These calculated values have been blurred a little, so none is exact

approximate HSE06 predicts that an empty Zn lattice site and S substituting for O side by side in wurtzite ZnO (P63mc) (remark: S_O–v_Zn(+4) can rearrange into a lower defect; S_O–v_Zn(+4) may not be converged; S_O–v_Zn can rearrange into a lower defect; the host may rearrange around S_O(+2)) has a binding energy (positive if they attract) (S_O(+2) + v_Zn(+1) + h⁺ → S_O–v_Zn(+4)) of 5.67 eV.
approximate HSE06 gives a fluorine atom occupying an oxygen site beside barium replacing a hafnium atom in monoclinic HfO2 (P21/c) (remark: the host may rearrange around Ba_Hf–F_O(+2); a lower state of Ba_Hf–F_O(+2) may be missing; the host may rearrange around Ba_Hf(+1); a lower state of Ba_Hf(+1) may be missing) a Fermi-level-dependent binding energy at the host's own trapped hole's level of 0.64 eV.
approximate HSE06 gives the La_Hf-N_O pair in hafnon, HfSiO4 (remark: La_Hf–N_O(+4) may not be converged; the host may rearrange around La_Hf–N_O(+4); N_O(+5) may not be converged; the host may rearrange around N_O(+5)) a defect-pair binding energy for La_Hf(-1) + N_O(+5) → La_Hf–N_O(+4) of 1.82 eV.
approximate HSE06 predicts that one Mg atom in place of a host Si atom paired with the H interstitial at nearest-neighbour distance in 4H-SiC has a defect-pair binding energy for Mg_Si(0) + H_i(+1) → Mg_Si–H_i(+1) of 1.49 eV.
approximate HSE06 predicts that O at a N site beside C in place of one Si atom in beta-Si3N4 has a binding energy (positive if they attract) (Fermi level at mid-gap) of 2 eV.
approximate HSE06 gives Fe substituting for Ga and F substituting for O side by side in β-Ga2O3 (C2/m) a binding energy at E_F = mid-gap of -0.02 eV.
approximate HSE06 gives the nearest-neighbour pair of a vacant In site and a single Mg atom replacing In in bixbyite In2O3 (Ia-3) (remark: the host may rearrange around Mg_In–v_In(+1); the host may rearrange around v_In(+1)) a pair binding energy at total charge +1 of 0.85 eV.
approximate HSE06 gives Ca on Al's site next to Zr on Al's site in α-Al2O3 a binding energy (Fermi level at the valence band's top) of 0.03 eV.
approximate HSE06 predicts that the first-neighbour pair formed by the La monovacancy and F at a site normally held by O in rhombohedral LaAlO3 has a binding energy (attraction positive) for F_O(+1) + v_La(-1) → F_O–v_La(0) of 0.56 eV.
approximate HSE06 gives substitutional Cl on the O sublattice paired with a Zn atom occupying a Cu site in cuprite Cu2O a binding energy at E_F = mid-gap of 0.67 eV.
approximate HSE06 gives the nearest-neighbour configuration of O at a site normally held by N and a single Y atom replacing Al in wurtzite AlN (P63mc) a neutral-state association energy of 1.07 eV.
approximate HSE06 predicts that the Ga_Si-Co_i complex in silicon has a complex binding energy with E_F at the valence band's top of 0.83 eV.
approximate HSE06 gives N on the O sublattice immediately neighbouring the O monovacancy in HfZrO4 (Pc) (an ordered alloy) (remark: N_O–v_O(+5) may not be converged; a level of N_O–v_O may be missing) a binding energy of the complex formed via N_O(+3) + v_O(+2) → N_O–v_O(+5) of -0.01 eV.
approximate HSE06 gives the Al_Y-Zr_Y pair in bixbyite Y2O3 a binding energy when E_F lies at the host's own trapped hole's level of -0.17 eV.
approximate HSE06 predicts that the 1NN complex of a vacancy on the S sublattice with Nb occupying one Mo site in bulk 2H-MoS2 has a binding energy (positive if they attract) (Nb_Mo(-1) + v_S(-1) → Nb_Mo–v_S(-2)) of -0.44 eV.